Within ML-r2SCAN, LuPdNb2 (#63) is found to have a reflectance at 550 nm of 59.6 %.
Sc2Pd3Mg5 (Ibam) was studied in ML-r2SCAN, where its reflectance at 550 nm equals 60.7 %.
Mg3Ni2CuIn3 (#189) was studied in ML-r2SCAN, where its reflectance at 550 nm equals 59.0 %.
EuCo2Si2 (#139) was studied in ML-r2SCAN, where its reflectance at 550 nm equals 42.1 %.